Approximate values from a learned model for known or invented materials (not simulated directly)

We ran ML-r2SCAN+U on Gd2N2O7Se (C2/c, monoclinic) (remark: without LO-TO splitting) and found that its maximum zone-center phonon frequency (no LO-TO splitting) is 1290 1/cm.

When GeNb3S6 (P63/mcm, hexagonal) is calculated with ML-r²SCAN (remark: without LO-TO splitting), the maximum zone-center phonon frequency (no LO-TO splitting) is 393 1/cm.

When Ca3MgGe2P8 (P21) is calculated with ML-r²SCAN (remark: without LO-TO splitting), the maximum zone-center phonon frequency (no LO-TO splitting) is 440 1/cm.

We ran ML-r2SCAN+rVV10 on C18H15Cl3O2 (P-1) (remark: without LO-TO splitting) and found that its maximum zone-center phonon frequency (no LO-TO splitting) is 3148 1/cm.

We ran ML-r²SCAN on AcO6RaScZr (P1, triclinic) (remark: without LO-TO splitting) and found that its maximum zone-center phonon frequency (no LO-TO splitting) is 735 1/cm.

We ran ML-r2SCAN+rVV10 on GaSbSe3 (P23, cubic) (remark: without LO-TO splitting) and found that its maximum zone-center phonon frequency (no LO-TO splitting) is 265 1/cm.

We ran ML-r2SCAN+rVV10 on Al2Cu2STe3 (C2, monoclinic) (remark: without LO-TO splitting) and found that its maximum zone-center phonon frequency (no LO-TO splitting) is 396 1/cm.

When Cd2Li4O8SiTi (P-1, triclinic) is calculated with ML-r²SCAN (remark: without LO-TO splitting), the maximum zone-center phonon frequency (no LO-TO splitting) is 894 1/cm.